{"formula": "Cl6 Er1 K2 Na1", "sg": "#225", "case": "Cl vacancy defect", "xc": "ML-DD-RSH-CAM", "remark": "further charges may be stable; 4f levels left out", "charge-state transition level (0/1+) under the CBM [eV]": 2.27}
{"formula": "Ba1 O9 Te1 W2", "sg": "#4", "case": "Sc-for-O substitution", "xc": "ML-r2SCAN with HSE06 band edges", "remark": "further charges may be stable", "charge-state transition level (0/1+) under the CBM [eV]": 1.04}
{"formula": "Ag2 In2 S3 Se1", "sg": "#5", "case": "Sr-for-Ag substitution", "xc": "ML-r2SCAN+rVV10 with HSE06 band edges", "remark": "further charges may be stable", "charge-state transition level (0/1+) under the CBM [eV]": 0.01}
{"formula": "Zn2GeSiN4", "sg": "I-4", "case": "P on Si's site", "xc": "ML-HSE06", "remark": "further charges may be stable", "charge-state transition level (0/1+) under the CBM [eV]": 0.00}
{"formula": "C3 Sc4", "sg": "#166", "case": "C self-interstitial", "xc": "ML-HSE06", "remark": "further charges may be stable", "charge-state transition level (0/1+) under the CBM [eV]": 0.70}
{"formula": "Ag1 Ba1 F1 Te1", "sg": "#129", "case": "Sr-for-Ag substitution", "xc": "ML-r2SCAN+rVV10 with HSE06 band edges", "remark": "further charges may be stable", "charge-state transition level (0/1+) under the CBM [eV]": 0.26}
{"formula": "Er2 Te5 Th1", "sg": "#4", "case": "Br-for-Te substitution", "xc": "ML-r2SCAN with HSE06 band edges", "remark": "further charges may be stable; 4f levels left out", "charge-state transition level (0/1+) under the CBM [eV]": 0.00}
{"formula": "Ge2 O6 Ti1", "sg": "#15", "case": "Nb-for-Ti substitution", "xc": "ML-HSE06", "remark": "further charges may be stable", "charge-state transition level (0/1+) under the CBM [eV]": 0.88}
{"formula": "Al14 O32 Sr11", "sg": "#5", "case": "Al vacancy defect", "xc": "ML-r2SCAN with HSE06 band edges", "remark": "further charges may be stable", "charge-state transition level (0/1+) under the CBM [eV]": 3.72}
{"formula": "Ca3 H10 K4", "sg": "#64", "case": "H vacancy defect", "xc": "ML-HSE06", "remark": "further charges may be stable", "charge-state transition level (0/1+) under the CBM [eV]": 1.55}
{"formula": "palladium tetrafluoride", "sg": "#43", "case": "H at an interstitial site", "xc": "ML-HSE06", "remark": "further charges may be stable", "charge-state transition level (0/1+) under the CBM [eV]": 1.75}
{"formula": "Ge2As2S7", "sg": "Fdd2", "case": "interstitial S", "xc": "ML-r2SCAN+rVV10 with HSE06 band edges", "remark": "further charges may be stable", "charge-state transition level (0/1+) under the CBM [eV]": 2.67}
{"formula": "Ca2 O4 Ti1", "sg": "#70", "case": "Sb-for-Ti substitution", "xc": "ML-r2SCAN+rVV10 with HSE06 band edges", "remark": "further charges may be stable", "charge-state transition level (0/1+) under the CBM [eV]": 1.78}
{"formula": "NaSr2Si3O8(OH)", "sg": "P-1", "case": "interstitial O", "xc": "ML-HSE06", "remark": "further charges may be stable", "charge-state transition level (0/1+) under the CBM [eV]": 5.57}
{"formula": "Bi1 O4 Y1", "sg": "#13", "case": "W-for-Bi substitution", "xc": "ML-HSE06", "remark": "further charges may be stable", "charge-state transition level (0/1+) under the CBM [eV]": 0.00}
{"formula": "silicon", "sg": "#227", "case": "substitutional Fe atom", "xc": "ML-r2SCAN with HSE06 band edges", "remark": "further charges may be stable", "charge-state transition level (0/1+) under the CBM [eV]": 0.90}
{"formula": "zirconium germanate", "sg": "#88", "case": "F-for-O substitution", "xc": "ML-HSE06", "remark": "further charges may be stable", "charge-state transition level (0/1+) under the CBM [eV]": 1.01}
{"formula": "AlAs", "sg": "F-43m", "case": "O on As's site", "xc": "ML-DD-RSH-CAM", "remark": "further charges may be stable", "charge-state transition level (0/1+) under the CBM [eV]": 1.23}
{"formula": "potassium monoxide", "sg": "#225", "case": "F-for-O substitution", "xc": "ML-HSE06", "remark": "further charges may be stable", "charge-state transition level (0/1+) under the CBM [eV]": 0.15}
{"formula": "Cu2 Hg1 Se4 Si1", "sg": "#31", "case": "W-for-Cu substitution", "xc": "ML-DD-RSH-CAM", "remark": "further charges may be stable", "charge-state transition level (0/1+) under the CBM [eV]": 0.19}
{"formula": "LaCuSe2", "sg": "P21/c", "case": "F on Se's site", "xc": "ML-r2SCAN with HSE06 band edges", "remark": "further charges may be stable", "charge-state transition level (0/1+) under the CBM [eV]": 0.01}
{"formula": "tungstic oxide", "sg": "#11", "case": "Ni-for-W substitution", "xc": "ML-r2SCAN+rVV10 with HSE06 band edges", "remark": "further charges may be stable", "charge-state transition level (0/1+) under the CBM [eV]": 2.47}
{"formula": "lutetium tantalate", "sg": "#15", "case": "F-for-O substitution", "xc": "ML-r2SCAN with HSE06 band edges", "remark": "further charges may be stable", "charge-state transition level (0/1+) under the CBM [eV]": 1.18}
{"formula": "MoTe2", "sg": "P63/mmc", "case": "V on Te's site", "xc": "ML-r2SCAN+rVV10 with HSE06 band edges", "remark": "further charges may be stable", "charge-state transition level (0/1+) under the CBM [eV]": 0.91}